# Output of a DFT surrogate for real and hypothetical materials

| Compound | Space group | Case | Theory | Remark | Result |
|---|---|---|---|---|---|
| CdZnTe2(001) contacted by Nb3Ir | - | - | ML-DFT-r2SCAN | - | γ_int 1.09 J m-2 |
| P-6m2 NbN(10-10) on F-43m CdS(111)A | - | - | ML-r²SCAN+rVV10 | this method failed a lab check | work of separation W_sep 0.59 J m-2 |
| CaP2S6 | C2/c | neutral S vacancy, S-rich | ML-DFT-r2SCAN | - | formation energy 1.00 eV |
| monolayer InSe on Pt(110) | - | - | ML-r²SCAN+rVV10 with HSE06 band edges | this method failed a lab check | n-type barrier height 0.59 eV |
| In(101)–MgAl2O4(001) (spinel structure) interface | - | - | ML-r²SCAN+rVV10 with HSE06 band edges | - | n-type barrier height 2.96 eV |
| Ni(001) on Ca-ended CaTiO3(010) (orthorhombic perovskite structure) | - | - | ML-r²SCAN+rVV10 with HSE06 band edges | - | n-type barrier height 0.99 eV |
| ZnSe(111)A (F-43m)/NaMgAs(001) (P4/nmm) heterojunction | - | - | ML-r²SCAN+rVV10 with HSE06 band edges | - | Ev(ZnSe) - Ev(NaMgAs) -0.29 eV |
| Ag1 As1 Ge1 | P21/c, no. 14 | - | ML-DFT-r2SCAN | - | estimated bandgap energy 0.00 eV |